Learned estimates of DFT results for possibly hypothetical materials (not calculations):

* rhombohedral platinum bismuth sulfide (PtBi$_{2}$S) (R$\bar{3}$m): ML-r²SCAN imaginary part of the interband dielectric function at 1.25 eV 25.0
* cubic IrAl$_{12}$ intermetallic (Im$\bar{3}$): ML-r²SCAN imaginary part of the interband dielectric function at 1.25 eV 67
* hexagonal La$_{2}$InNi$_{4}$Mo$_{4}$Ru$_{2}$ (P6$_{3}$mc): ML-r²SCAN imaginary part of the interband dielectric function at 1.25 eV 45.0
* monoclinic strontium indium germanide (Sr$_{2}$InGe$_{3}$) (Cm): ML-r²SCAN imaginary part of the interband dielectric function at 1.25 eV 16.3
* tetragonal Fe$_{3}$OsRu$_{3}$Rh$_{16}$ intermetallic (P4/mmm): ML-r²SCAN imaginary part of the interband dielectric function at 1.25 eV 75
* Rh4Ga (I4/m): ML-r²SCAN imaginary part of the interband dielectric function at 1.25 eV 69
* YScZr2Ga4 (P2/m): ML-r²SCAN imaginary part of the interband dielectric function at 1.25 eV 30.2
* Ti4AlV3GaS6 (R-3): ML-r²SCAN imaginary part of the interband dielectric function at 1.25 eV 25.0
* monoclinic Ag$_{2}$SbAsTe$_{4}$ (P2/m): ML-r2SCAN+rVV10 imaginary part of the interband dielectric function at 1.25 eV 35.3
* Zr7B6CN2 (Cmmm): ML-r²SCAN imaginary part of the interband dielectric function at 1.25 eV 23.3
* Ba2Li2Au3 (P4/m): ML-r²SCAN imaginary part of the interband dielectric function at 1.25 eV 23.0
* Li4Ge3 (C2/m): ML-r²SCAN imaginary part of the interband dielectric function at 1.25 eV 12.4
* orthorhombic Mg$_{4}$Ni$_{5}$ intermetallic (Immm): ML-r²SCAN imaginary part of the interband dielectric function at 1.25 eV 26.7
* tetragonal TiPt$_{12}$Al$_{3}$ intermetallic (P4/mmm): ML-r²SCAN imaginary part of the interband dielectric function at 1.25 eV 31.4
* monoclinic strontium lanthanum yttrium oxide (SrLa$_{2}$YO$_{4}$) (P2/m): ML-r²SCAN imaginary part of the interband dielectric function at 1.25 eV 4.80
* NiBe2 (P63/mmc): ML-r²SCAN imaginary part of the interband dielectric function at 1.25 eV 24.7